Surrogate-model predictions for materials that may not exist (not calculations).

Within ML-r²SCAN, the Th_Sc + Sc_Th antisite pair in tetragonal Th3ScTi3Mo13 [I4, no. 79] (charge: 0) is found to have an energy cost of swapping two nearby atoms of 0.02 eV.

Within ML-r²SCAN, the Co_Pt + Pt_Co antisite pair in tetragonal Co2NiPtN [P4/mmm, no. 123] (charge: 0) is found to have an energy cost of swapping two nearby atoms of 1.35 eV.

The Ni_Pt + Pt_Ni antisite pair in orthorhombic La3Ni2Pt2Ge4 [Immm, no. 71] (charge: 0) was studied in ML-r²SCAN, where its energy cost of swapping two nearby atoms equals 0.21 eV.

The Y_Tb + Tb_Y antisite pair in triclinic Y6Tb6HCl18 [P1, no. 1] (charge: 0) was studied in ML-r²SCAN, where its energy cost of swapping two nearby atoms equals 0.17 eV.

The As_Mn + Mn_As antisite pair in trigonal BaMn2As2 [P-3m1, no. 164] (charge: 0) was studied in ML-r²SCAN, where its energy cost of swapping two nearby atoms equals 5.31 eV.

Within ML-r²SCAN, the Tl_Mg + Mg_Tl antisite pair in trigonal Mg7Tl21GaW2 [P-31m, no. 162] (charge: 0) is found to have an energy cost of swapping two nearby atoms of 0.26 eV.

The Ge_Li + Li_Ge antisite pair in monoclinic LiBiGe3Te5 [Cm, no. 8] (charge: 0) was studied in ML-r²SCAN+rVV10, where its energy cost of swapping two nearby atoms equals 0.23 eV.

Within ML-r²SCAN, Be and Zn on each other's sites in BeZnSeTe [R3m] (charge: 0) is found to have an energy cost of swapping two nearby atoms of -0.05 eV.

The Al_Mo + Mo_Al antisite pair in monoclinic MoAl4 [Cm, no. 8] (charge: 0) was studied in ML-r²SCAN, where its energy cost of swapping two nearby atoms equals 1.48 eV.

The Y_Ni + Ni_Y antisite pair in hexagonal YNi3B2 [P6422, no. 181] (charge: 0) was studied in ML-r²SCAN, where its energy cost of swapping two nearby atoms equals 4.26 eV.

Within ML-r²SCAN, Y and Sc on each other's sites in K2Y7ScPb3O16 [P-1] (charge: 0) is found to have an energy cost of swapping two nearby atoms of -0.18 eV.

The Ag_La + La_Ag antisite pair in orthorhombic LaAg2 [Imma, no. 74] (charge: 0) was studied in ML-r²SCAN, where its energy cost of swapping two nearby atoms equals 1.95 eV.

The As_Ni + Ni_As antisite pair in rhombohedral CsNiAsO4 [R-3, no. 148] (charge: 0) was studied in ML-r²SCAN+U, where its energy cost of swapping two nearby atoms equals 4.42 eV.

The Fe_Ti + Ti_Fe antisite pair in tetragonal ScFe4Ti2 [P42/mnm, no. 136] (charge: 0) was studied in ML-r²SCAN, where its energy cost of swapping two nearby atoms equals 0.82 eV.

Within ML-r²SCAN+rVV10, the S_As + As_S antisite pair in orthorhombic Ga3AsS3 [Pmm2, no. 25] (charge: 0) is found to have an energy cost of swapping two nearby atoms of 0.37 eV.

Within ML-r²SCAN+rVV10, the Bi_S + S_Bi antisite pair in triclinic Bi2S3 [P-1, no. 2] (charge: 0) is found to have an energy cost of swapping two nearby atoms of 2.07 eV.

The La_B + B_La antisite pair in monoclinic LaBS3O12 [C2/c, no. 15] (charge: 0) was studied in ML-r²SCAN, where its energy cost of swapping two nearby atoms equals 4.55 eV.

Within ML-r²SCAN, the Ca_La + La_Ca antisite pair in monoclinic CaLaVMoO6 [P21, no. 4] (charge: 0) is found to have an energy cost of swapping two nearby atoms of 0.22 eV.

Within ML-r²SCAN+rVV10, the La_Sc + Sc_La antisite pair in rhombohedral LaScTe2 [R-3m, no. 166] (charge: 0) is found to have an energy cost of swapping two nearby atoms of 0.19 eV.

Within ML-r²SCAN, the Sn_In + In_Sn antisite pair in cubic SnInCr4Se8 [F-43m, no. 216] (charge: 0) is found to have an energy cost of swapping two nearby atoms of 0.35 eV.

Within ML-r²SCAN, the K_Sb + Sb_K antisite pair in rhombohedral KBa2Nb2SbO10 [R-3, no. 148] (charge: 0) is found to have an energy cost of swapping two nearby atoms of 4.38 eV.

Within ML-r²SCAN, the Bi_Y + Y_Bi antisite pair in rhombohedral Y2CBi [R-3m, no. 166] (charge: 0) is found to have an energy cost of swapping two nearby atoms of 5.74 eV.

Within ML-r²SCAN, the Mo_H + H_Mo antisite pair in triclinic MoO3·H2O (charge: 0) is found to have an energy cost of swapping two nearby atoms of 4.76 eV.

Within ML-r²SCAN, the Sr_Sc + Sc_Sr antisite pair in tetragonal Sr3Sc2O6 [I4/mmm, no. 139] (charge: 0) is found to have an energy cost of swapping two nearby atoms of 2.59 eV.